crystal & method & remark & ρ [g/cc] \\
\hline
glassy La0.68Zr0.23Hf0.09O1.66 & ML-r2SCAN+rVV10 & a learned potential made the glass & 6.35 \\
amorphous Hf70Zr19Al11 oxide & ML-r2SCAN+rVV10 & a learned potential made the glass & 8.21 \\
amorphous In84Hf16 oxide & ML-r2SCAN+rVV10 & a learned potential made the glass & 7.34 \\
amorphous Si58B23Sr19 oxide & ML-r2SCAN+rVV10 & a learned potential made the glass & 2.71 \\
glassy In0.59Sn0.37Ge0.04O1.71 & ML-r2SCAN+rVV10 & a learned potential made the glass & 6.69 \\
melt-quenched amorphous Co0.66Y0.26B0.08 & ML-r2SCAN & a learned potential made the glass & 6.76 \\
glassy P0.8B0.15Ti0.05 & ML-r2SCAN & a learned potential made the glass & 3.36 \\
glassy Te0.77Y0.14S0.09 & ML-r2SCAN+rVV10 & a learned potential made the glass & 5.42 \\
glassy Se0.55Zr0.19Sb0.14Te0.12 & ML-r2SCAN+rVV10 & a learned potential made the glass & 5.19 \\
amorphous Ta46Zr40Nb14 oxide & ML-r2SCAN+rVV10 & a learned potential made the glass & 6.46 \\
melt-quenched amorphous Fe0.63Ni0.17Ta0.11Y0.09 & ML-r2SCAN & a learned potential made the glass & 8.69 \\
glassy Te0.55Si0.27As0.11Ga0.07 & ML-r2SCAN+rVV10 & a learned potential made the glass & 4.54 \\
glassy Si0.51P0.49O2.24 & ML-r2SCAN+rVV10 & a learned potential made the glass & 2.40 \\
glassy Hf0.76W0.13Al0.06Ca0.05O2.05 & ML-r2SCAN+rVV10 & a learned potential made the glass & 8.28 \\
glassy Ta0.39Te0.38As0.23 & ML-r2SCAN+rVV10 & a learned potential made the glass & 8.92 \\
amorphous Zn68Ag19Si13 oxide & ML-r2SCAN+rVV10 & a learned potential made the glass & 5.49 \\
glassy Hf0.52Ta0.48O2.24 & ML-r2SCAN+rVV10 & a learned potential made the glass & 8.62 \\
glassy Se0.65As0.35 & ML-r2SCAN+rVV10 & a learned potential made the glass & 4.39 \\
glassy Hf0.47La0.23Nb0.16Ti0.14O1.96 & ML-r2SCAN+rVV10 & a learned potential made the glass & 7.13 \\
amorphous Co70P19Ta11 & ML-r2SCAN & a learned potential made the glass & 9.68 \\
glassy silicon magnesium oxynitride (Mg/(Si+Mg) = 0.35, N/(N+O) = 0.33) & ML-r2SCAN+rVV10 & a learned potential made the glass & 2.81 \\
glassy Ti0.71Nb0.24Bi0.05O2.1 & ML-r2SCAN+rVV10 & a learned potential made the glass & 4.43 \\
glassy Zr0.59Al0.25Hf0.16O1.88 & ML-r2SCAN+rVV10 & a learned potential made the glass & 5.75 \\
melt-quenched amorphous Ti0.44Zr0.38B0.15Nb0.03 & ML-r2SCAN & a learned potential made the glass & 5.58 \\